According to ML-r²SCAN, Ba1 F1 S1 (No. 121) has an effective electron mass in the c direction of 1.48 mₑ.
According to ML-r²SCAN, Al5 Si1 Zr2 (No. 55) has a frequency of the highest phonon mode of 376 cm^-1.
At the ML-r²SCAN level, RhAs4 (P4/nbm) shows an interband ε2 at 3 eV of 20.6.
At the ML-r²SCAN level, Fe1 Sb1 Sc1 (No. 216) (remark: probably metallic, and in good metals electrons carry most of the heat) shows a κ_min of 0.830 W m-1 K-1.
At the ML-r2SCAN+rVV10 level, lead chloride (001) on zirconium trisulfide (001) shows a potential step due to the interface dipole of 0.27 eV.
According to ML-r²SCAN, Au2 Ge1 La4 Pt1 (No. 10) has a stiffness coefficient c33 of 86 GPa.
At the ML-r²SCAN level, As1 K1 Se1 Th1 (No. 14) shows a phonon free energy at 100 K of 15.6 meV per atom.
According to ML-r²SCAN, Ba1 Rb2 Se1 V1 Y3 (No. 8) has a phonon free energy at 100 K of 8.1 meV per atom.
At the ML-r2SCAN+rVV10 level, Cd2 Mg3 S3 Se6 Zn4 (No. 148) (at 300 K) shows a percentage of the inverse lifetime of heat-carrying phonons due to four-phonon collisions of 13.0.
According to ML-r²SCAN, In3 La5 (No. 215) has a density of electronic states at εF of 0.91 per eV per atom.
According to ML-r²SCAN, perovskite GdTiO3 has a stiffness coefficient c11 of 283 GPa.
According to ML-r2SCAN+rVV10 shifted to the HSE06 gap, As6 Hf2 Sr5 (No. 55) has a n (E ∥ c, λ = 589 nm) of 3.72.
According to ML-r2SCAN shifted to the HSE06 gap, N4 Sr1 Zn1 Zr2 (No. 63) has a coefficient of direct absorption for 589 nm light of 1.6 per μm.
According to ML-r²SCAN, Ni3 Pt27 Sr5 Zn2 (No. 31) has an interband ε2 at 3 eV of 11.8.
According to ML-r2SCAN+U, O6 Pt2 Zr1 (No. 12) has a pressure derivative of the band gap of 7 meV/GPa.
According to ML-r2SCAN with HSE06's shift, melt-quenched amorphous germanium hafnium oxide (Hf/(Ge+Hf) = 0.04) (remark: a learned potential made the glass; this method failed a lab check) has a n at 633 nm of 1.653.
At the ML-r²SCAN level, Ba2MnSe3F2 (Pnma) shows a V/N of 25.1 Å3/atom.
At the ML-r2SCAN+SOC level, TlPd3O4 (Fm-3m) shows a spin-splitting parameter α of the conduction band of 0.0000 eV Å.
According to ML-r²SCAN, Mo16CoNi31 (Fmm2) has a largest site-resolved magnetic moment of 1.36 μB.
At the ML-r²SCAN level, Ag1 Cu4 Pd1 (No. 216) shows a perceptual lightness L* of 83.5.
According to ML-r²SCAN, RhZrPd (P4/nmm) has a wavelength of the dip in R(λ) of 606 nm.
At the ML-r2SCAN+U level, Bi2 Ni1 O6 Y1 (No. 146) shows a universal anisotropy index (5G_V/GR + KV/KR − 6) of 0.42.
According to ML-r2SCAN+rVV10, Ge3 Mg4 Na2 Se11 (No. 9) has an atomisation energy per atom including spin-orbit effects of 3.42 eV atom⁻¹.
According to ML-r²SCAN, Ga17 In2 (No. 166) has an interband ε2 at 3 eV of 6.81.